Q: What does ML-r2SCAN+rVV10 and r2SCAN give for CsYS2 (space group R-3m)?
A: The position of the strongest infrared absorption band is 193 cm^-1.

Q: What does ML-r2SCAN give for Fe3CoRh4 (space group P4/mmm)?
A: The cohesive energy per atom with spin-orbit coupling (SOC) is 5.11 eV per atom.